The following values are all machine-learning estimates of the named functional's results, rather than calculations or measurements. Some random noise has been added.

Our estimated r²SCAN estimate of the bulk-to-interface segregation energy for the amorphous Si0.7Ge0.3O2/Si(001) heterointerface hosting the Na_i defect (remark: an idealized interface; a learned potential made the glass) is -4.0 eV.
With estimated HSE, the binding energy E_b for neutral pair from neutral constituents (positive means attraction) for the O(Ge)-Ag(i) complex in zinc-blende SiGe (an ordered alloy) is 1.9 eV.
The estimated r²SCAN value of the relaxed work of separation (impurity left on the energetically preferred surface) for the CuPd(110)/LaAlO3(10-14) (rhombohedral perovskite type) interface with Mg at a coverage of 1/3 ML (remark: not checked against measurements) is 0.96 J m⁻².
In the case of Cd_Ge-Co_Ge in zincblende SiGe (F-43m, an ordered alloy), the pairing energy (neutral defects, isolated defects minus complex) from estimated HSE is 0.30 eV.
Entry for a film of Ag(111) on ZrN(001) (rock salt type) with 1.9 atoms of C per square nanometre at the interface (remark: this method has passed no lab check, and failed one on pairs that react): estimated r2SCAN+rVV10 relaxed interfacial work of separation = 1.5 J m⁻².
Q: What is the estimated r2SCAN+rVV10 work of separation (relaxed, with the impurity staying on whichever surface gives the lower energy) for the Pt(111)-on-La-terminated La2SiO5(010) (X1 oxyorthosilicate type) interface carrying H impurities at 4.8e14 cm⁻² (remark: this method failed a lab check: a work of adhesion's change between two substrates)? A: 1.1 J m⁻².
Estimated HSE association energy for neutral pair from neutral constituents (energy cost of separating the pair) for interstitial Co next to Au at the Zr position in baddeleyite (ZrO2): 4.2 eV.
For Sr-terminated SrVO3(001) (cubic perovskite type) coated with In(101), with S at an areal density of 12.3 nm^-2 at the boundary (remark: not checked against measurements), the relaxed work of adhesion at the estimated r²SCAN level of theory is 1.0 J m⁻².
With estimated HSE, the complex binding energy (neutral defects, energy cost of separating the pair) for Sr on Be's site next to vanadium on Be's site in wurtzite BeO (P63mc) is about 0.7 eV.
What does estimated r²SCAN give for the relaxed separation work (lower of the values for leaving the impurity on the film or on the substrate) of the NiAl(110)-on-TaN(110) (rock salt structure) interface carrying C at an areal density of 2.4 nm^-2 (remark: not checked against measurements)? 3.0 J m⁻².
Using estimated HSE, we find that the complex binding energy (sum of the two neutral formation energies minus that of the neutral pair) for an extra vanadium atom on the monolayer paired with Fe at a site normally held by Te at nearest-neighbour distance in 1L-MoTe2 is about 1.5 eV.
Based on estimated r²SCAN, the impurity-modified work of separation for an interface holding an amount of S equivalent to 1/2 ML between NiAl(110) and MgF2(100) (rutile type) (remark: not checked against measurements) is estimated at 0.21 J m⁻².
Our estimated r²SCAN estimate of the segregation energy (best interface site versus semiconductor bulk, negative values favour pile-up) for S on a host lattice site in the interfacial region of VGe2/Si(111) (remark: an idealized interface) is about -2.60 eV.
